Estimated by a model fitted to DFT

monoclinic HfO2, first-neighbour pair formed by W at a site normally held by Hf and a single C atom replacing Hf
functional: ML-HSE06
remark: shallow levels aren't counted
transition level above valence band (+1/0): 3.65 eV

wurtzite GaN (P63mc), complex of the Cd-on-Ga substitution and a single N interstitial at nearest-neighbour separation
functional: estimated HSE06
E_B (neutral): 2.36 eV

fluorite CaF2, P atom occupying a F site next to substitutional Sr on the Ca sublattice
functional: estimated HSE06
binding energy (positive if they attract) (P_F(-2) + Sr_Ca(0) → P_F–Sr_Ca(-2)): 0.43 eV

tetragonal SrTiO3 (I4/mcm), S at an O site beside a Ge atom occupying a Ti site
functional: ML-HSE06
remark: shallow levels aren't counted
thermodynamic charge transition level (+7/+6) from the valence band: 0.28 eV

β-Ga2O3, Nb on the Ga site paired with a Ga vacancy in the -1 charge state
functional: ML-estimated r2SCAN
migration barrier: 2.74 eV

cubic AlAs, interstitial Co with one Ag atom in place of a host Al atom as its nearest neighbour
functional: ML-predicted HSE06
remark: shallow levels aren't counted
ε(0/-1) referenced to the valence band edge: 0.77 eV

silicon, Zn on Si's site next to interstitial N
functional: surrogate HSE06
remark: shallow levels aren't counted
transition level above valence band (0/-1): 0.48 eV

w-aluminium nitride, lanthanum replacing aluminum complexed with a vanadium interstitial
functional: ML-predicted hybrid DFT (HSE06)
pair binding energy for La_Al^0 + vanadium_i^2+ → (La_Al–vanadium_i)^2+ (isolated defects minus complex): 0.46 eV

HfZrO4 (Pc), complex of Mn substituting for Zr and interstitial F, an ordered alloy
functional: surrogate HSE06
binding energy (attraction positive) for Mn_Zr(-2) + F_i(-1) → Mn_Zr–F_i(-3): -0.03 eV

alpha-Al2O3, nearest-neighbor pair of substitutional Sn on the Al sublattice and C replacing an O atom
functional: ML-predicted HSE06
binding energy of the pair in charge state +1: 0.84 eV

diamond-cubic Ge, single Al atom replacing Ge adjacent to an extra Be atom between lattice sites
functional: ML-HSE06
charge-neutral pair binding energy: 0.89 eV

zinc-blende GaSb, Pt atom at an interstitial site with charge +2
functional: ML-predicted HSE06
kinetic barrier to long-range diffusion: 0.84 eV